{"compound": "orthorhombic CdSnSe3", "space_group": "C222", "method": "ML-r2SCAN+rVV10", "bulk elastic modulus [GPa]": 28.4}
{"compound": "tetragonal Ca2OTe", "space_group": "P4/nmm", "method": "ML-DFT (r2SCAN)", "bulk elastic modulus [GPa]": 53}
{"compound": "Mg6Zr3GeBiSb", "space_group": "P-4m2", "method": "ML-DFT (r2SCAN)", "bulk elastic modulus [GPa]": 73}
{"compound": "orthorhombic Dy2Sc12Ni5Ge2O4", "space_group": "Immm", "method": "ML-DFT (r2SCAN)", "bulk elastic modulus [GPa]": 114}